Ta-Nb-Ba-O glass (cation ratio Ta:Nb:Ba = 53:42:5) was studied in ML-r2SCAN (remark: a learned potential made the glass), where its static dielectric constant equals 21.
the SrPd(SO$_4$)$_2$(10$\bar{1}$7) surface in No. 148 was studied in ML-r2SCAN+U, where its surface energy equals 0.5 J/m².
BaLu$_2$Re$_2$Si$_2$O$_{15}$ in No. 2 was studied in ML-HSE06, where its estimated band gap equals 4.2 eV.
Within ML-HSE06, C at the N position (C$_{N}$) in Ba(N$_3$)$_2$ in No. 11 (remark: further charges may be stable) is found to have a transition level above valence band (+1/0) of 1.0 eV.
Within ML-r2SCAN, VRe2SbO12 in P21/m is found to have an electronic permittivity by r2SCAN of 4.2.
Within ML-r2SCAN, the (01$\bar{1}$2) facet of LuRhO$_3$ (lutetium rhodium oxide) in No. 161 is found to have a surface energy of 1.7 J/m².
ordered Sn$_{0.5}$Ge$_{0.5}$F$_3$ in No. 225 was studied in ML-r2SCAN, where its formation energy equals -2.5 eV per atom.
Within ML-r2SCAN, the intermetallic Ni$_8$Ga(100) surface in No. 139 is found to have a work function of 4.5 eV.
TiB2 on BAs(001) was studied in ML-r2SCAN with HSE06 band edges (remark: this method failed a lab check), where its electron barrier equals 1.1 eV.
Ni$_2$GaO$_2$N in No. 21 was studied in ML-r2SCAN, where its estimated band gap equals 0.6 eV.
Within ML-r2SCAN, RaSrMgP$_2$ (radium strontium magnesium phosphide) in No. 10 (remark: without LO-TO splitting) is found to have a highest zone-center phonon frequency of 309 cm⁻¹.
The (100) facet of Sn$_2$Hf$_2$O$_7$ (tin hafnium oxide) in No. 12 (from the bulk band edges) was studied in ML-r2SCAN, where its ionization potential equals 5.7 eV.